A fitted model's guesses (not simulated directly).

We ran ML-r2SCAN on NiPd6Au2 [Fmmm] and found that its reflectance at a wavelength of 633 nm is 69.6 %.
We ran ML-r2SCAN on Ba16Mg48Zn7Hg [P-3m1] and found that its reflectance at a wavelength of 633 nm is 69.7 %.